Approximate values from a learned model for possibly hypothetical materials (not simulated directly).

* crystalline Zr3NbC4 on amorphous Al2O3 with 4.5 O/nm² between them: ML-DFT-r2SCAN (remark: a learned potential made the glass; this method failed a lab check) effective work function 3.70 eV
* IrSc/HfO2 stack, interfacial oxygen 7 nm⁻²: ML-DFT-r2SCAN (remark: a learned potential made the glass; this method failed a lab check) effective work function 4.03 eV
* IrV/HfO2 stack, interfacial oxygen 2 nm⁻²: ML-DFT-r2SCAN (remark: a learned potential made the glass; this method failed a lab check) effective work function 4.39 eV
* Zn3Sn/Al2O3 stack: ML-DFT-r2SCAN (remark: a learned potential made the glass; this method failed a lab check) effective work function 4.02 eV
* IrAl/ZrO2 stack: ML-DFT-r2SCAN (remark: a learned potential made the glass; this method failed a lab check) effective work function 4.09 eV
* LaTi/SiO2 stack: ML-DFT-r2SCAN (remark: a learned potential made the glass; this method failed a lab check) effective work function 3.08 eV
* W3Au/HfO2 stack, interfacial oxygen 2 nm⁻²: ML-DFT-r2SCAN (remark: a learned potential made the glass; this method failed a lab check) effective work function 4.34 eV
* largely disordered RuZr/Al2O3 stack, interfacial oxygen 7 nm⁻²: ML-DFT-r2SCAN (remark: a learned potential made the glass; this method failed a lab check) effective work function 3.96 eV
* crystalline Ta3Ru/Al2O3 stack: ML-DFT-r2SCAN (remark: a learned potential made the glass; this method failed a lab check) effective work function 4.11 eV
* GaSn/Al2O3 stack: ML-DFT-r2SCAN (remark: a learned potential made the glass; this method failed a lab check) effective work function 4.22 eV
* MoRe/Al2O3 stack: ML-DFT-r2SCAN (remark: a learned potential made the glass; this method failed a lab check) effective work function 4.03 eV
* crystalline HfZrN2/HfO2 stack: ML-DFT-r2SCAN (remark: a learned potential made the glass; this method failed a lab check) effective work function 4.18 eV
* crystalline ScZrN2/SiO2 stack: ML-DFT-r2SCAN (remark: a learned potential made the glass; this method failed a lab check) effective work function 3.18 eV
* NbMn/ZrO2 stack: ML-DFT-r2SCAN (remark: a learned potential made the glass; this method failed a lab check) effective work function 3.94 eV
* crystalline PtTa/Al2O3 stack, interfacial oxygen 4.5 nm⁻²: ML-DFT-r2SCAN (remark: a learned potential made the glass; this method failed a lab check) effective work function 4.83 eV
* crystalline Ru3CoOs4/HfO2 stack, interfacial oxygen 7 nm⁻²: ML-DFT-r2SCAN (remark: a learned potential made the glass; this method failed a lab check) effective work function 5.48 eV